Estimates for ideal, clean interfaces

## Ir3Si4 (100) (Pnma)/Zr5Te6 (10-10) (P-3m1) interface
ML-r2SCAN+rVV10 results
work of separation: 1.84 J/m²

## Ta2GaC (0001) (P63/mmc)/AgI (111)B (F-43m) interface
ML-r2SCAN+rVV10 results
remark: this method failed a lab check: work of separation
work of separation: 2.11 J/m²

## Mo2C (010) (Pbcn)/AlP (110) (F-43m) interface
ML-r2SCAN+rVV10 results
remark: this method failed a lab check: work of separation
work of separation: 2.82 J/m²

## ZrSi2 (010) (Cmcm)/Cu3Ge (001) (Pmmn) interface
ML-r2SCAN+rVV10 results
work of separation: 2.78 J/m²